{"formula": "Si5Sn3Te(10-10) surface", "sg": "P6_3/mcm", "xc": "ML-r2SCAN meta-GGA", "E_vac − EF [eV]": 4.36}
{"formula": "amorphous Ta0.52Si0.37Al0.11Ox", "xc": "ML-r2SCAN meta-GGA", "remark": "a learned potential made the glass", "formation energy per atom [eV atom⁻¹]": -2.95}
{"formula": "C32H16GeI2Ni8", "sg": "P-1", "xc": "ML-r²SCAN+rVV10", "mh* [m_0]": 3.5}
{"formula": "Cs2RbTlF4", "sg": "P2/m", "case": "(30-1) surface", "xc": "ML-r2SCAN meta-GGA", "valence band maximum below the vacuum level [eV]": 4.80}
{"formula": "Ca5PaN5", "sg": "C2/m", "xc": "ML-HSE06 hybrid DFT", "electronic contribution to the dielectric constant": 6.23}
{"formula": "Fe4GeSn(1 1 -1) surface", "sg": "P2_1/m", "xc": "ML-r2SCAN meta-GGA", "ΔE_H* (r2SCAN) [eV]": -0.70}
{"formula": "amorphous Te0.39Ge0.2Se0.19As0.12S0.1", "xc": "ML-r²SCAN+D3", "remark": "a learned potential made the glass", "predicted band gap excluding tail states [eV]": 1.22}
{"formula": "HfTi2Si2(2 1 1) surface", "sg": "P4/mbm", "xc": "ML-r2SCAN meta-GGA", "E_vac − EF [eV]": 3.97}
{"formula": "amorphous Se0.88In0.08Ge0.04", "xc": "ML-r2SCAN meta-GGA", "remark": "a learned potential made the glass", "DC dielectric constant": 10.6}
{"formula": "crystalline Bi/a-ZrO2, with 4.5 interfacial O atoms per nm²", "xc": "ML-r2SCAN meta-GGA", "remark": "a learned potential made the glass; this method failed a lab check", "gate electrode EWF [eV]": 4.79}
{"formula": "InBi3V4O16", "sg": "P4/mmm", "xc": "ML-r2SCAN meta-GGA", "modulus of elasticity in shear [GPa]": 43.6}
{"formula": "NaSn2I4Cl(0 0 1) surface", "sg": "Cmcm", "xc": "ML-r2SCAN meta-GGA", "E_surf [J m⁻²]": 0.05}
{"formula": "FeAl3Si2 (001) on TaSb2 (20-1)", "xc": "ML-r²SCAN+rVV10", "remark": "this method failed a lab check", "work of interfacial separation [J m⁻²]": 1.97}
{"formula": "Ce7Ga7Te15Se5", "sg": "I-42d", "case": "neutral Te vacancy, Te-rich", "xc": "ML-r²SCAN+rVV10", "formation energy [eV]": 2.06}
{"formula": "Pb (110) on Al5C3N (0001)", "xc": "ML-r²SCAN+rVV10", "remark": "this method failed a lab check", "work of interfacial separation [J m⁻²]": 0.50}
{"formula": "Bi7Ta3O18", "sg": "P1", "case": "W_Ta defect", "xc": "ML-HSE06 hybrid DFT", "remark": "further charges may be stable", "(1-/0) acceptor level above the valence band [eV]": 3.34}
{"formula": "Ac8Bi7RhO24(1 1 -1) surface", "sg": "P-1", "xc": "ML-r2SCAN meta-GGA", "E_surf [J m⁻²]": 0.66}
{"formula": "amorphous Al0.67Sc0.19Si0.07Y0.07Ox", "xc": "ML-r2SCAN meta-GGA", "remark": "a learned potential made the glass", "predicted band gap including tail states [eV]": 4.26}
{"formula": "SNiTe3O8", "sg": "C2", "xc": "ML-r²SCAN+rVV10", "predicted band gap [eV]": 2.17}
{"formula": "amorphous Ba0.44Ti0.39Si0.1Ge0.07Ox", "xc": "ML-r²SCAN with HSE06's shift", "remark": "a learned potential made the glass; this method failed a lab check", "predicted optical band gap (Tauc) [eV]": 4.77}
{"formula": "BaHf0.25Ti0.75O3/SrSn0.75Ti0.25O3 interface, (001) orientation, at the in-plane lattice constant of Ba0.5Pb0.5HfO3", "xc": "an ML model of a dielectric-dependent hybrid + spin-orbit coupling", "remark": "this method failed a lab check", "valence-band offset (first layer minus the second layer) [eV]": 0.53}
{"formula": "Hf3CuSe4", "sg": "C2/m", "xc": "ML-r²SCAN+rVV10", "heat of formation [eV atom⁻¹]": -1.11}
{"formula": "amorphous H67Si17N10B6 at 1.886 g/cm³", "xc": "ML-r2SCAN meta-GGA", "remark": "a learned potential made the glass", "DC dielectric constant": 5.84}
{"formula": "Al2Zn9Sb2As10", "sg": "P6_3", "case": "As_i defect, in the growth limit that most favours this defect", "xc": "ML-r²SCAN+rVV10 with HSE06 band edges", "remark": "further charges may be stable", "formation energy with the Fermi level at midgap [eV]": 2.25}
{"formula": "Sr9Cu2Zn4Se14", "sg": "C2/m", "case": "neutral Se vacancy, Se-rich", "xc": "ML-r2SCAN meta-GGA", "formation energy [eV]": 3.58}
{"formula": "Ti2W13Mn", "sg": "R-3m", "xc": "ML-r2SCAN meta-GGA", "heat of formation [eV atom⁻¹]": -0.01}
{"formula": "F-43m ZnS(110) on Pmn21 AgCd2GaS4(110)", "xc": "ML-r²SCAN+rVV10", "remark": "this method failed a lab check", "work of interfacial separation [J m⁻²]": 0.49}
{"formula": "GaSb–a-Ti0.6Hf0.4O2 interface", "xc": "ML-r²SCAN with hybrid band edges", "remark": "a learned potential made the glass; this method failed a lab check", "conduction-band offset (insulator minus the semiconductor) [eV]": 1.14}
{"formula": "AgZnAl4", "sg": "P63/mmc", "case": "(11-24) surface", "xc": "ML-r2SCAN meta-GGA", "E_vac − EF [eV]": 4.18}
{"formula": "AlN/In0.1875Al0.6875Ga0.125N on GaN(0001)", "xc": "ML-HSE06 + spin-orbit coupling", "remark": "this method failed a lab check", "conduction-band offset (second layer minus the first layer) [eV]": -1.18}
{"formula": "Nb3Sc2Te5", "sg": "I-43m", "case": "interstitial H", "xc": "an ML model of the study of a defect (r²SCAN+rVV10, against HSE06's band edges)", "remark": "further charges may be stable", "defect formation energy E_f (EF at midgap, most favorable chemical potentials) [eV]": 1.12}
{"formula": "TiAl2", "sg": "Cmmm", "xc": "ML-r²SCAN, from the Fermi surface", "⟨ωp⟩ [eV]": 3.57}